Formula, Space group, System, Theory, Remark, Result
GaAs/In0.375Al0.625As0.4375P0.5625 on GaAs(001), -, -, ML-HSE06 + SOC, this method failed a lab check, valence band lineup (GaAs measured from In0.375Al0.625As0.4375P0.5625) 0.54 eV
"a-HfSiO4 covered by crystalline HfTi, with 4.5 interfacial O atoms per nm²", -, -, ML-r2SCAN, a learned potential made the glass; this method failed a lab check, gate electrode EWF 3.91 eV
monoclinic Cs2Eu2In2GeCl10, C2, -, ML-r2SCAN+U+rVV10, -, ΔEf -1.90 eV atom⁻¹
Ti2Pt2C, R-3m, (10-17) surface, ML-PBEsol, -, work function Φ 4.31 eV
"Al0.375Ga0.625As0.625P0.375–InP heterointerface, pseudomorphic on GaAs(001)", -, -, ML-HSE06 + SOC, this method failed a lab check, conduction band lineup (InP measured from Al0.375Ga0.625As0.625P0.375) -0.42 eV
Pt2SnS6, C2/m, Sm on Pt's site, ML-r2SCAN+rVV10 with HSE06 band edges, further charges may be stable; 4f levels left out, (0/-) thermodynamic transition level above the valence band edge 0.32 eV
triclinic La2MnCrO6, P-1, -, ML-r2SCAN+U+rVV10, -, predicted electronic band gap 1.18 eV
monoclinic ordered Sr0.5Ca2.5Sb2, C2/m, -, ML-r2SCAN+rVV10, -, CBM effective mass 0.63 m_e